crystal  space group  system  theory  remark  result
MgZn3Bi2  Immm  -  ML-r2SCAN+rVV10  -  formation energy per atom 0.05 eV per atom
trigonal La₂O₃ (0001)/InVO₄ (010) interface  -  -  ML-r2SCAN+rVV10  this method failed a lab check  work of separation 1.30 J/m^2
cubic antiperovskite Ba₃BiN  -  interstitial nitrogen  ML-r2SCAN+rVV10 with HSE06 band edges  further charges may be stable  acceptor ionization energy (0/-) 0.59 eV
Pt₃Pb/Si (100) interface, with interfacial Sc  -  -  ML-r2SCAN  -  energy per unit interface area -2.09 J/m^2
orthorhombic AgAs₂Cd₃  Ibam, No. 72  -  ML-r2SCAN  -  Drude plasma frequency 2.99 eV
β-Al0.75Ga1.25O3/β-AlGaO3 on β-Al0.5Ga1.5O3(−201)  -  -  an ML model of a dielectric-dependent hybrid with spin–orbit coupling  this method failed a lab check  barrier height for holes going from β-Al₀.₇₅Ga₁.₂₅O₃ to β-AlGaO₃ 0.08 eV
trigonal CGaMoV  P3̄m1, No. 164  neutral molybdenum monovacancy, Mo-rich conditions  ML-r2SCAN  -  defect formation enthalpy ΔHf 2.20 eV
rhombohedral Al₄LaRh₂Ru  R3̄m, No. 166  -  ML-r2SCAN  -  predicted band-gap energy 0.00 eV